crystal  space group  theory  remark  result
interface of InP₀.₁₈₇₅As₀.₈₁₂₅ with Ga₀.₈₇₅In₀.₁₂₅Sb on a (001) AlAs substrate  -  ML-HSE06+SOC  this method failed a lab check  electron barrier from InAs₀.₈₁₂₅P₀.₁₈₇₅ into In₀.₁₂₅Ga₀.₈₇₅Sb 0.62 eV
AuSiSnTe4  P2/m  ML-HSE06+D3  -  E_form -0.08 eV per atom
a-Ge₂₈S₂₈Sb₁₅Te₂₉  -  ML-HSE06  a learned potential made the glass  estimated energy gap excluding band tails 1.65 eV
interface between LaIr₅ and ZnO(101̄0)  -  ML-r2SCAN  -  interface energy per unit area -0.90 J m-2